Estimates only: a machine-learned model predicted what each named method would give, and no value below is a calculation or measurement. Some random noise has been added.

Checked the ML-r2SCAN+rVV10 relaxed separation energy per unit area for Ca(001)/ScB2(10-11) (aluminium diboride structure) with 2.4 H atoms per square nanometre between film and substrate (remark: this method has passed no lab check, and failed one on pairs that react) and got about 1.35 J/m2.
Property: relaxed work of separation (impurity left on the energetically preferred surface); system: a layer of CoAl(110) on a substrate of C54-type TiSi2(001) with P at a coverage of 0.43 ML sandwiched between them (remark: not checked against measurements); ML-r2SCAN value: 1.80 J/m2.
For the Co/Ge(110) interface with C at an interstitial site (remark: an idealized interface), we find the ML-r2SCAN interface segregation energy (lowest-energy interface site minus semiconductor bulk site) to be -4.3 eV.
When an interstitial H atom at the buried interface of Pd2B-covered Si(001) (remark: an idealized interface) is treated with ML-r2SCAN, the segregation energy (final minus initial energy as the dopant leaves the semiconductor interior for the best interface site) is -1.02 eV.
When S at a site normally held by Si at the boundary between SiGe(001) and a film of Hf2Si (remark: an idealized interface) is treated with ML-r2SCAN, the bulk-to-interface transfer energy (dopant energy at the best interface site minus that in the semiconductor) is about -3.3 eV.
Question: For Y(0001) on β-YF3-type YF3(010) with N impurities at 1.2e15 cm⁻² trapped beneath the film (remark: not checked against measurements), what is the interfacial work of separation (both surfaces relaxed, impurity retained by the one that binds it more strongly) in ML-r2SCAN? Answer: about 1.5 J/m².
For substitutional Ta immediately neighbouring Au substituting for Si in silicon, the binding energy (separated minus paired, all defects neutral) at the ML-HSE06 level of theory is 1.54 eV.
Our ML-HSE06 estimate of the neutral complex binding energy for a pair of adjacent defects in zinc-blende CdTe comprising interstitial W and a single Ag interstitial is about 1.0 eV.
What does ML-r2SCAN give for the relaxed film-substrate work of separation of the Fe(110)/Ni2Si(210) (Co2Si structure) stack with 4.8 H atoms per square nanometre between the layers (remark: not checked against measurements)? 3.4 J/m2.
